Surrogate-model predictions

cubic LaPb3(111)/cubic Nb3Pt(111) stack
functional: ML-r²SCAN+rVV10
W_sep: 2.77 J/m²

yellow TlI(010)/monoclinic ZnSiO3(100) stack
functional: ML-r²SCAN+rVV10
W_sep: 1.02 J/m²

Fd-3m HfW2(100) on P-3m1 BaMg2P2(0001)
functional: ML-r²SCAN+rVV10
remark: this method failed a lab check: work of separation
W_sep: 2.75 J/m²

hexagonal close-packed Os(0001)/orthorhombic GeSe(100) stack
functional: ML-r²SCAN+rVV10
remark: this method failed a lab check: work of separation
W_sep: 2.03 J/m²

orthorhombic Ta3S2(010)/tetragonal LaCuOS(001) stack
functional: ML-r²SCAN+rVV10
remark: this method failed a lab check: work of separation
W_sep: 0.76 J/m²

tetragonal SrGa4(101)/cubic RuAl(110) stack
functional: ML-r²SCAN+rVV10
W_sep: 3.18 J/m²

orthorhombic HfSi(210)/tetragonal Ir3Si(001) stack
functional: ML-r²SCAN+rVV10
W_sep: 5.15 J/m²

hexagonal NbN(10-10)/orthorhombic V3B4(112) stack
functional: ML-r²SCAN+rVV10
W_sep: 2.98 J/m²

Pm-3m VTc(110) on I4/m Ti5Te4(100)
functional: ML-r²SCAN+rVV10
W_sep: 1.61 J/m²

orthorhombic Y4C5(100)/tetragonal Ir3Si(110) stack
functional: ML-r²SCAN+rVV10
W_sep: 3.2 J/m²

cubic LaZn(110)/orthorhombic Fe3C(010) stack
functional: ML-r²SCAN+rVV10
W_sep: 2.78 J/m²

C49 ZrSi2(001)/tetragonal FePt(001) stack
functional: ML-r²SCAN+rVV10
W_sep: 4.32 J/m²

CuZn(110) on BaO(001)
functional: ML-r²SCAN+rVV10
remark: this method failed a lab check: a work of adhesion's change between two substrates
W_sep: 0.86 J/m²

tetragonal MoO2(101)/trigonal Co2AlSi2(01-11) stack
functional: ML-r²SCAN+rVV10
W_sep: 2.11 J/m²

wurtzite-stannite Cu2ZnSiS4(110)/tetragonal MgF2(110) stack
functional: ML-r²SCAN+rVV10
W_sep: 0.25 J/m²

orthorhombic Pt2Ge3(100)/orthorhombic ZnGeN2(100) stack
functional: ML-r²SCAN+rVV10
remark: this method failed a lab check: work of separation
W_sep: 2.12 J/m²

trigonal Ti3O(10-10)/α-B6O(10-11) stack
functional: ML-r²SCAN+rVV10
remark: this method failed a lab check: work of separation
W_sep: 3.9 J/m²

hexagonal HfB2(10-11)/body-centered cubic Mo(111) stack
functional: ML-r²SCAN+rVV10
W_sep: 3.98 J/m²

P63/mmc Re(0001) on Pnma SrY2O4(001)
functional: ML-r²SCAN+rVV10
remark: this method failed a lab check: work of separation
W_sep: 1.51 J/m²

TaN(10-10) [P-62m]/palmierite-type Ba3V2O8(01-12) stack
functional: ML-r²SCAN+rVV10
remark: this method failed a lab check: work of separation
W_sep: 1.33 J/m²

hexagonal TiB2(10-12)/rhombohedral Y2C(0001) stack
functional: ML-r²SCAN+rVV10
W_sep: 2.95 J/m²

cubic TaC(100)/β-Li3Sb(110) stack
functional: ML-r²SCAN+rVV10
remark: this method failed a lab check: work of separation
W_sep: 1.13 J/m²

bct In(101)/cubic NaBr(100) stack
functional: ML-r²SCAN+rVV10
remark: this method failed a lab check: work of separation
W_sep: 0.26 J/m²

tetragonal Mo2N(101)/cubic TaC(100) stack
functional: ML-r²SCAN+rVV10
W_sep: 3.67 J/m²

Pnma Ca3SiO(001) on F-43m ScPtSb(100)
functional: ML-r²SCAN+rVV10
W_sep: 1.27 J/m²

hexagonal LaGa2(0001)/orthorhombic GdScO3(110) stack
functional: ML-r²SCAN+rVV10
remark: this method failed a lab check: work of separation
W_sep: 1.57 J/m²

cubic Sc3InN(111)/cubic ZrRh3(111) stack
functional: ML-r²SCAN+rVV10
W_sep: 4.16 J/m²

Bi(0001) on WSi2(101) (molybdenum disilicide structure)
functional: ML-r²SCAN+rVV10
remark: this method has passed no lab check, and failed one on pairs that react
W_sep: 1 J/m²

NaCl-type TbTe(100)/monoclinic HgCdO2(11-1) stack
functional: ML-r²SCAN+rVV10
remark: this method failed a lab check: work of separation
W_sep: 2.22 J/m²

Fm-3m TbTe(100) on Fd-3m LaNi2(111)
functional: ML-r²SCAN+rVV10
W_sep: 1.4 J/m²

Immm V3B4(001) on Cmcm VB(111)
functional: ML-r²SCAN+rVV10
W_sep: 4.96 J/m²

hexagonal Pd2Ge(10-10)/hexagonal PtSn(10-11) stack
functional: ML-r²SCAN+rVV10
W_sep: 2.78 J/m²